Machine-learning estimates, not calculations

## FeB-type TiB(001) with an A15 W(100) overlayer
ML-estimated r2SCAN+rVV10 results
work of separation (WoS): 5.03 J m⁻²

## cubic LaPd<sub>3</sub>(111) with a cubic MgPd(111) overlayer
ML-estimated r2SCAN+rVV10 results
work of separation (WoS): 2.51 J m⁻²